Estimated by a model fitted to DFT

With ML-r2SCAN+rVV10, we obtain for TiAl3 (001) with a Ru5Si3 (100) overlayer an ideal work of separation of 4.55 J m-2.
With ML-r2SCAN+rVV10, we obtain for AgCuS (010) with a CoSi (100) overlayer (remark: this method failed a lab check: work of separation) an ideal work of separation of 1.68 J m-2.
Calculations on Ba2ZnBi2 (010) with a Ta2N (10-10) overlayer with ML-r2SCAN+rVV10 (remark: this method failed a lab check: work of separation) yield an ideal work of separation of 1.82 J m-2.
Calculations on Co2Si (100) with a Pd2B (010) overlayer with ML-r2SCAN+rVV10 yield an ideal work of separation of 4.18 J m-2.
With ML-r2SCAN+rVV10, we obtain for the Ba (110)–CaTiO3 (100) (orthorhombic perovskite type) interface (remark: this method failed a lab check: a work of adhesion's change between two substrates) an ideal work of separation of 1.03 J m-2.
With ML-r2SCAN+rVV10, we obtain for P4/nmm TaMoN(001) on Pnnm Pd2B(110) an ideal work of separation of 1.89 J m-2.
Calculations on LuN (100) with an YAg (100) overlayer with ML-r2SCAN+rVV10 (remark: this method failed a lab check: work of separation) yield an ideal work of separation of 1.6 J m-2.
Calculations on LiPd (0001) with an YbIn (111) overlayer with ML-r2SCAN+rVV10 yield an ideal work of separation of 2.54 J m-2.
With ML-r2SCAN+rVV10, we obtain for ZrRu (110) with a NbTe2 (20-1) overlayer an ideal work of separation of 2 J m-2.
Calculations on the Zn (0001)–Ti2N (111) (anti-rutile type) interface with ML-r2SCAN+rVV10 (remark: this method has passed no lab check, and failed one on pairs that react) yield an ideal work of separation of 2.02 J m-2.
Calculations on HoHg (110) with a V (110) overlayer with ML-r2SCAN+rVV10 yield an ideal work of separation of 3.03 J m-2.
Calculations on NbAs (101) with a CoGa3 (001) overlayer with ML-r2SCAN+rVV10 yield an ideal work of separation of 2.59 J m-2.
Calculations on Sb2Te2Se (0001) with a hexagonal MoTe2 (0001) overlayer with ML-r2SCAN+rVV10 yield an ideal work of separation of 0.26 J m-2.
With ML-r2SCAN+rVV10, we obtain for Nb(110) on TaN-ended TaN(10−11) (tungsten carbide structure) (remark: this method has passed no lab check, and failed one on pairs that react) an ideal work of separation of 4.58 J m-2.
With ML-r2SCAN+rVV10, we obtain for Hf3Ge (100) with a LuS (100) overlayer an ideal work of separation of 2.47 J m-2.
With ML-r2SCAN+rVV10, we obtain for SrMg (100) with a Ni (100) overlayer an ideal work of separation of 2.82 J m-2.
With ML-r2SCAN+rVV10, we obtain for Pm-3m BaZrO3(100) on Fm-3m ZrO2(111) an ideal work of separation of 1.72 J m-2.
Calculations on AuI (001) with an InS (100) overlayer with ML-r2SCAN+rVV10 yield an ideal work of separation of 0.13 J m-2.
With ML-r2SCAN+rVV10, we obtain for CdAs2 (100) with a Ti4O5 (100) overlayer (remark: this method failed a lab check: work of separation) an ideal work of separation of 1.44 J m-2.
With ML-r2SCAN+rVV10, we obtain for HfS2 (0001) with a cubic CdSe (100) overlayer an ideal work of separation of 0.27 J m-2.
Calculations on Pnnm Pd2B(101) on P63/mmc Zr(10-10) with ML-r2SCAN+rVV10 yield an ideal work of separation of 4.39 J m-2.
With ML-r2SCAN+rVV10, we obtain for InS (010) with a Hf2Ge (112) overlayer (remark: this method failed a lab check: work of separation) an ideal work of separation of 2.84 J m-2.
Calculations on LiF (100) with a BaNiO3 (10-10) overlayer with ML-r2SCAN+rVV10 yield an ideal work of separation of 0.44 J m-2.
Calculations on In (101) with a Ru7B3 (10-10) overlayer with ML-r2SCAN+rVV10 yield an ideal work of separation of 2.95 J m-2.